These calculated values have been blurred a little, so none is exact.

Question: For the (Lu_Hf–Al_Hf) defect complex in monoclinic hafnium oxide, what is the binding energy Eb for Al_Hf′ + Lu_Hf′ -> (Al_Hf–Lu_Hf)′′ (positive means attraction) in approximate PBE0? Answer: about -0.21 eV.
For Al on Zr's site next to a vacancy of O in monoclinic ZrO2 (P21/c), the approximate r2SCAN meta-GGA E(−/0) - E_VBM is about 3.8 eV.
Going by approximate HSE06 hybrid DFT, the binding energy Eb for neutral pair from neutral constituents (positive means attraction) for the (Sn_Ga–Ga_As) defect complex in gallium arsenide (remark: Ga_As–Sn_Ga(0) can rearrange into a lower defect) should be 1.74 eV.
The value we adopt for the approximate HSE06 hybrid DFT 3D migration barrier of interstitial Al (Alᵢ) diffusion in zinc selenide (q=+3) (remark: In r2SCAN a form with the displaced host atom further from the guest, or the host further rearranged, lies up to 0.2 eV below the lowest compact form) is about 1.1 eV.
Here the electron tunneling barrier for the amorphous Si₀.₉Hf₀.₁O₂/Ge interface (remark: a learned potential made the glass; this method failed its lab check) is given by approximate r²SCAN with hybrid band edges as 4.42 eV.
For C on O's site next to N on O's site in monoclinic ZrO2 (P21/c) (remark: a level of C_O–N_O may be missing), the metastable E_CBM - E(−/0) expected from approximate HSE06 hybrid DFT is about 1.53 eV.
Going by approximate HSE06 hybrid DFT, the binding energy Eb for Ti_Hf′ + v_O•• -> (Ti_Hf–v_O)• (positive means attraction) for the (v_O–Ti_Hf) defect complex in polar orthorhombic hafnium oxide (Pca2₁) should be about 1.06 eV.
We consider the (Ta_Hf–N_O) defect complex in hafnium oxide (Pca2₁), for which the approximate HSE06 hybrid DFT binding energy Eb for N_O′ + Ta_Hf• -> (N_O–Ta_Hf)× (positive means attraction) is about 0.6 eV.
Note that the approximate r2SCAN meta-GGA activation barrier for 3D migration (upper bound) for Ti migration by the interstitial mechanism in HfZrO4 (Pc, ordered ferroelectric, charge +2, unpaired electrons: 2) (remark: r2SCAN's barrier changed by +0.37 eV from the smaller supercell to the larger, so it may not be converged in the cell's size; If the spin changes on the way, to 0 unpaired electrons, the barrier in r2SCAN could be as low as 2.49 eV; If the spin changes on the way, to 0 unpaired electrons, the barrier in HSE06 could be as low as 2.69 eV) is about 3.2 eV.
